This document contains no calculations or measurements, only machine-learned estimates of what each named method would give. Some random noise has been added.

With the ML-HSE06 hybrid DFT functional, the attachment energy (one extra neutral interstitial joining a neutral cluster, positive if bound) for the complex formed when interstitial sodium joins a vacant site bordered by one In in substitutional positions in diamond-cubic Ge (Fd-3m) works out to 1.2 eV.
Here the E<sub>b</sub> (neutral pair from neutral constituents, energy cost of separating the pair) for Si-site Ni next to Na in an interstitial position in zincblende SiGe (ordered mixed crystal) is given by ML-HSE06 hybrid DFT as 1.37 eV.
The value we adopt for the ML-r2SCAN meta-GGA interfacial work of separation (both surfaces relaxed, impurity retained by the one that binds it more strongly) of nickel(111) in contact with Hf-terminated strontium hafnate (010) across an interface containing 1.2e15 carbon atoms per square centimetre (remark: not checked against measurements) is about 0.7 J/m^2.
[ML-r2SCAN meta-GGA] The relaxed film-substrate work of separation for cadmium(0001) on baddeleyite-type zirconia(111) with oxygen at a coverage of 3/4 ML trapped beneath the film (remark: not checked against measurements) is 0.60 J/m^2.
With the ML-r2SCAN meta-GGA functional, the segregation energy (minimum dopant energy over interface sites minus its energy within the semiconductor) for a single carbon interstitial at the interface that silicon(111) forms with Rh2Si (Co2Si type) (remark: an idealized interface) works out to -1.6 eV.
Method: ML-HSE06 hybrid DFT; property: binding energy Eb (positive if bound) for neutral pair from neutral constituents; structure: a Bi_In-Al_i pair in CuAu-type InGaAs2 (chemically ordered alloy); value: 0.78 eV.
In ML-r2SCAN+rVV10, the relaxed separation energy per unit area associated with antimony(0001) on lanthanum oxybromide (001) with 1.11 ML of oxygen between them (remark: this method failed a lab check: a work of adhesion's change between two substrates) is 0.4 J/m^2.
Q: What is the ML-HSE06 hybrid DFT interstitial trapping energy for the lithium interstitial held at a single BiV defect in Ge (remark: all defects neutral)? A: 1.37 eV.
For the complex formed when a single copper interstitial joins a vacancy whose nearest neighbours include four Mg in silicon (Si), ML-HSE06 hybrid DFT gives the interstitial binding energy (relative to the existing neutral cluster and a distant neutral interstitial, positive if bound) as about 2.4 eV.
Our ML-HSE06 hybrid DFT estimate of the association energy (neutral pair from neutral constituents, positive = bound) for the Li<sub>Si</sub>–Be<sub>Si</sub> pair in Si-I is 1.5 eV.
Density functional theory with ML-r2SCAN meta-GGA puts the interfacial segregation energy for the Be_Si substitutional defect at the interface of triiron silicide (D03) on silicon(111) (remark: an idealized interface) at -1.8 eV.
For a Si–Hf defect pair (Si_P–Hf_Ga) in GaP, we find the ML-HSE06 hybrid DFT E_bind for neutral defects (energy cost of separating the pair) to be 1.4 eV.
